Surrogate-model predictions

Im-3m Ta(110) on Ibam Ti6Ge5(011) by ML-predicted r²SCAN+rVV10 => work of separation per unit area 3.69 J/m²
P63/mmc Be(0001) on P-3m1 ZrTe2(0001) by ML-predicted r²SCAN+rVV10 => work of separation per unit area 0.39 J/m²
Nb5B6(010) (Cmmm)/KBr(100) (Fm-3m) interface by ML-predicted r²SCAN+rVV10 (remark: this method failed a lab check: work of separation) => work of separation per unit area 0.52 J/m²
FeAl6(111) (Cmcm)/Mo3Ge(100) (Pm-3n) interface by ML-predicted r²SCAN+rVV10 => work of separation per unit area 3.71 J/m²
Mo3Ge(100) (Pm-3n)/Sc2O3(100) (Ia-3) interface by ML-predicted r²SCAN+rVV10 (remark: this method failed a lab check: work of separation) => work of separation per unit area 1.9 J/m²
CoGa(110) (Pm-3m)/SrPo(100) (Fm-3m) interface by ML-predicted r²SCAN+rVV10 (remark: this method failed a lab check: work of separation) => work of separation per unit area 0.83 J/m²
P21/m TaSe3(10-1) on P6/mmm BaAg5(0001) by ML-predicted r²SCAN+rVV10 => work of separation per unit area 1.09 J/m²
MgGeN2(100) (Pna21)/GeTe(11-20) (R3m) interface by ML-predicted r²SCAN+rVV10 => work of separation per unit area 0.92 J/m²
BiInO3(100) (Pna21)/CoAl2O4(110) (Fd-3m) interface by ML-predicted r²SCAN+rVV10 => work of separation per unit area 2.67 J/m²
Pt2Si(112) (I4/mmm)/PtCoO2(11-20) (R-3m) interface by ML-predicted r²SCAN+rVV10 => work of separation per unit area 2.24 J/m²
TaS3(10-2) (P21/m)/NaF(100) (Fm-3m) interface by ML-predicted r²SCAN+rVV10 (remark: this method failed a lab check: work of separation) => work of separation per unit area 0.17 J/m²
TaP(103) (I41md)/TiO(001) (C2/m) interface by ML-predicted r²SCAN+rVV10 => work of separation per unit area 2.37 J/m²
V2GaC(0001) (P63/mmc)/As2Te3(100) (C2/m) interface by ML-predicted r²SCAN+rVV10 (remark: this method failed a lab check: work of separation) => work of separation per unit area 2.89 J/m²
In(110) (I4/mmm)/ZnF2(110) (P42/mnm) interface by ML-predicted r²SCAN+rVV10 (remark: this method failed a lab check: work of separation) => work of separation per unit area 0.49 J/m²
MoO2(100) (P21/c)/Ta5Si3(101) (I4/mcm) interface by ML-predicted r²SCAN+rVV10 => work of separation per unit area 2.91 J/m²
WTe2(001) (Pmn21)/HoNiSb(110) (F-43m) interface by ML-predicted r²SCAN+rVV10 (remark: this method failed a lab check: work of separation) => work of separation per unit area 0.85 J/m²